Machine-learning estimates, not calculations

surrogate HSE06 gives a nearest-neighbor pair of substitutional silicon on the oxygen sublattice and aluminum at a silicon site in α-quartz SiO2 in P3221 (remark: shallow levels aren't counted) a transition level for +2/+1 relative to the VBM of 2.27 eV.
ML-predicted HSE06 gives a complex of Ti at a Hf site and an extra, interstitial Cr atom in monoclinic HfO2 a binding energy (positive if they attract) (Ti_Hf(0) + Cr_i(+3) → Ti_Hf–Cr_i(+3)) of 0.45 eV.
estimated r2SCAN predicts that Se migration by the vacancy mechanism in SrTiO3 in I4/mcm (tetragonal, on O's site, paired with a vacancy of O, charge +2) has a diffusion barrier of 1.17 eV.
ML-predicted HSE06 gives Cu migration by the interstitial mechanism in ZnO in P63mc (wurtzite, charge +2) an energy barrier for diffusion (excluding formation) of 0.58 eV.
estimated HSE06 gives the S_O-Y_Zr complex in HfZrO4 in Pc (an ordered alloy) a binding energy (attraction positive) for S_O(-2) + Y_Zr(-1) → S_O–Y_Zr(-3) of 0.06 eV.
surrogate HSE06 predicts that the nearest-neighbour pair of the Al_Zn substitutional defect and a vacancy on the Se sublattice in zinc-blende ZnSe has a binding energy evaluated at the valence band's top of -0.83 eV.
ML-estimated HSE06 predicts that F on the O sublattice in the first coordination shell of P on the O sublattice in α-Al2O3 in R-3c has a charge-conserving binding energy for F_O(+1) + P_O(-1) → F_O–P_O(0) of 0.9 eV.
ML-estimated HSE06 gives a single La atom replacing Ga and Sn on the Ga sublattice side by side in wurtzite GaN a neutral complex dissociation energy of 0 eV.
ML-predicted HSE06 predicts that one Sb atom in place of a host C atom with As occupying one Si site as its nearest neighbour in 4H-SiC has a stabilization energy of the pair in As_Si(+1) + Sb_C(+1) → As_Si–Sb_C(+2) of -0.53 eV.
estimated HSE06 predicts that a Ni interstitial beside Br in place of one Si atom in silicon (remark: shallow levels aren't counted) has a (+2/+1) level measured from the valence band maximum of 0.41 eV.
estimated r2SCAN predicts that La_int with charge +3 in ZnS in F-43m (zinc-blende) has a migration energy of 1.29 eV.
ML-HSE06 predicts that mobile interstitial Ta, q = +2 in AlAs (zinc-blende) has a migration barrier of 2.06 eV.